A fitted model's guesses for real and hypothetical materials

[ML-r2SCAN+rVV10] orthorhombic Nd3Ag2Te13O6 [Cccm, no. 66], (011) facet: E_vac − E_F = 5.05 eV
[ML-r2SCAN meta-GGA] MgCd3Se4 [P-43m], neutral Cd vacancy, Cd-rich: defect formation energy = 3.99 eV
[ML-HSE06 hybrid DFT] Fe5GaSe8 [F-43m]: predicted band gap E_g = 0.00 eV
[ML-r2SCAN+U and PBEsol+U] SrV2In2Ni3O13 [I41cd]: ion-clamped dielectric constant = 9.4
[ML-r2SCAN meta-GGA] triclinic C3H10N10O [P-1, no. 2] (remark: without LO-TO splitting): highest optical phonon frequency at Γ = 3450 cm⁻¹
[an ML model of the study of adsorption in HSE06+D4 (starting from r2SCAN's structures)] tetragonal Ti5NiPd4 [P4/mmm, no. 123], (001) facet: HSE06-D4 adsorption energy of OH = -1.67 eV
[ML-r2SCAN meta-GGA] rhombohedral Na2Li2Zn15 [R-3m, no. 166]: B_0 = 64 GPa
[ML-r2SCAN meta-GGA] Ca2Pt2Ge2N [C2/m]: Drude plasma frequency = 3.70 eV